Approximate values from a learned model for possibly hypothetical materials:

ML-r2SCAN meta-GGA gives CuRu3 in C2/m a bulk modulus of 275 GPa. ML-r2SCAN meta-GGA gives an YZn/Si (111) stack, with interfacial Au an interface energy of -0.40 J/m². ML-r2SCAN meta-GGA gives the (20-3) surface of Zn3Fe4Mo6O24 in P-1 a surface energy of 0.52 J/m². ML-r2SCAN+rVV10 gives the (001) surface of Ba3W10Sn16 in I4/mmm a work function of 2.70 eV. ML-r2SCAN+rVV10 predicts that Sc2H5C3SeN in P2_1 has a hole mass of 1.64 m_e. ML-r2SCAN+rVV10 predicts that F-43m BP(110) on Pbam PbZrO3(001) (remark: this method failed a lab check) has a work of separation of 1.26 J/m². ML-r2SCAN meta-GGA gives Re3Sr on amorphous ZrO2 with 7 O/nm² between them (remark: a learned potential made the glass; this method failed a lab check) an effective work function of 3.58 eV. ML-HSE06 hybrid DFT predicts that Sc2Se in Pnma has an estimated band gap of 0.00 eV.